# ML estimates for possibly hypothetical materials

compound, functional, remark, mass density ρ_m [g/cc]
a-Ge₁₅Sb₃₀Te₅₅, ML-r²SCAN+rVV10, a learned potential made the glass, 5.8
amorphous Ag41Sb23S24Te12, ML-r²SCAN+rVV10, a learned potential made the glass, 6.6
amorphous La50Hf38Te7Zr5 oxide, ML-r²SCAN+rVV10, a learned potential made the glass, 7.2
amorphous Ni50La50 oxide, ML-r²SCAN+rVV10, a learned potential made the glass, 6.2
amorphous 39WO₃·37SnO₂·24BaO, ML-r²SCAN+rVV10, a learned potential made the glass, 6.1
a-Bi₅₀Si₅Te₁₄Se₃₁, ML-r²SCAN+rVV10, a learned potential made the glass, 6.6
amorphous 39.1Al₂O₃·49.6HfO₂·6Nb₂O₅·5.3La₂O₃, ML-r²SCAN+rVV10, a learned potential made the glass, 6.0
amorphous 47.7SiO₂·18.5B₂O₃·13.9Na₂O·19.9ZrO₂, ML-r²SCAN+rVV10, a learned potential made the glass, 2.7
amorphous 50.4Nb₂O₅·49.6TiO₂, ML-r²SCAN+rVV10, a learned potential made the glass, 4.2
amorphous 43.9B₂O₃·56.1HfO₂, ML-r²SCAN+rVV10, a learned potential made the glass, 5.3
amorphous 42TeO₂·30TiO₂·28WO₃, ML-r²SCAN+rVV10, a learned potential made the glass, 5.4
amorphous La72Si28 oxynitride with 19% N, ML-r²SCAN+rVV10, a learned potential made the glass, 5.6